Estimated by a model fitted to DFT

| Crystal | Theory | Remark | Result |
|---|---|---|---|
| face-centered cubic Pt(111)/tetragonal Sr2TiO4(110) interface | estimated r2SCAN+rVV10 | this method failed a lab check: work of separation | interface separation energy 1.3 J m-2 |
| Ce(111)/B-terminated ScB2(0001) (aluminium diboride type) stack | estimated r2SCAN+rVV10 | this method has passed no lab check, and failed one on pairs that react | work of interfacial separation per unit area 5.7 J m-2 |
| CsCl-type TbMg(100)/loellingite FeAs2(101) interface | estimated r2SCAN+rVV10 | this method failed a lab check: work of separation | interface separation energy 3.15 J m-2 |
| cubic Li2AgSb(110)/orthorhombic KO(010) interface | estimated r2SCAN+rVV10 | - | interface separation energy 0.6 J m-2 |
| P-3m1 BaMg2As2(0001) on P3121 Se(10-10) | estimated r2SCAN+rVV10 | - | interface separation energy 0.57 J m-2 |
| tetragonal TiAl(001)/orthorhombic Ni2Si(100) interface | estimated r2SCAN+rVV10 | - | interface separation energy 4.64 J m-2 |
| tetragonal Cu2ZnSnSe4(100)/cubic BaSnO3(100) interface | estimated r2SCAN+rVV10 | - | interface separation energy 0.51 J m-2 |
| rhombohedral Pt3Te4(0001)/AlB2-type ThNi2(10-11) interface | estimated r2SCAN+rVV10 | - | interface separation energy 1.75 J m-2 |